Machine-learning estimates, not calculations

When cubic SrTiO3(110) on top of cubic Li3Sb(110) is calculated with surrogate r2SCAN+rVV10, the work of separation W_sep is 1.26 J m-2.

When TiAl-ended antiperovskite-structured Ti3AlN(111) with an AgMg(110) overlayer is calculated with surrogate r2SCAN+rVV10 (remark: this method has passed no lab check, and failed one on pairs that react), the work of separation W_sep is 2.63 J m-2.

When cubic MgAl2O4(111) on top of orthorhombic TlF3(010) is calculated with surrogate r2SCAN+rVV10, the work of separation W_sep is 2 J m-2.

When hexagonal RhTe(10-10) on top of TiO2(112) [I41/amd] is calculated with surrogate r2SCAN+rVV10 (remark: this method failed a lab check: work of separation), the work of separation W_sep is 0.26 J m-2.